Estimated by a model fitted to DFT

| Formula | Method | Remark | Work of separation [J/m²] |
|---|---|---|---|
| monoclinic Co2Al9(101)/hexagonal Ba4Ta2O9(0001) | surrogate r2SCAN+rVV10 | this method failed a lab check: work of separation | 1.47 |
| cubic RuGe(110)/sulvanite-type Cu3TaTe4(110) | surrogate r2SCAN+rVV10 | - | 1.15 |
| α-Ga(100)/hexagonal Li3As(10-10) | surrogate r2SCAN+rVV10 | this method failed a lab check: work of separation | 0.94 |
| hexagonal Tm(0001)/cubic TaN(100) | surrogate r2SCAN+rVV10 | - | 3.02 |
| Fe2P-type Pd2Si(10-10)/face-centered cubic Pt(110) | surrogate r2SCAN+rVV10 | - | 3.96 |
| hexagonal Zn(0001)/tetragonal Zr5Te4(110) | surrogate r2SCAN+rVV10 | - | 1.02 |
| tetragonal Ba2Nb5O9(001)/orthorhombic BaZnOS(010) | surrogate r2SCAN+rVV10 | this method failed a lab check: work of separation | 0.67 |
| Pm-3m TiRu(110) on Im-3m V(110) | surrogate r2SCAN+rVV10 | - | 6.03 |
| orthorhombic RuB2(110)/cubic GaAs(110) | surrogate r2SCAN+rVV10 | this method failed a lab check: work of separation | 1.96 |
| CuZn(110) on BaSO4(100) (baryte structure) | surrogate r2SCAN+rVV10 | this method failed a lab check: a work of adhesion's change between two substrates | 0.51 |
| Pnnm CrB4(001) on C2/c SrGa4O7(100) | surrogate r2SCAN+rVV10 | this method failed a lab check: work of separation | 2.52 |
| orthorhombic SrSn(001)/rhombohedral Ni3C(01-12) | surrogate r2SCAN+rVV10 | - | 2.48 |